# Output of a DFT surrogate

We ran ML-r2SCAN meta-GGA on the (210) facet of tetragonal Y2CoPt3Ga4 (space group P-4m2) and found that its electron work function is 4.05 eV.
When the (11-22) surface of Y5Pb3Te (space group P63/mcm) is calculated with ML-r2SCAN meta-GGA, the electron work function is 3.49 eV.
When the (150) facet of orthorhombic LaMnGe2 (space group Cmcm) is calculated with ML-r2SCAN meta-GGA, the electron work function is 3.59 eV.
We ran ML-r2SCAN meta-GGA on the (102) surface of VZnC (space group P2/m) and found that its electron work function is 4.24 eV.